Surrogate-model predictions

wurtzite GaN in P63mc, interstitial Ga beside a Be_i interstitial by ML-predicted HSE06 (remark: shallow levels aren't counted) => +3/+2 thermodynamic level (from VBM) 2.51 eV
α-Al2O3, Mg_Al-P_O complex by ML-HSE06 (remark: shallow levels aren't counted) => ε(+5/+4) above the valence band maximum 0.26 eV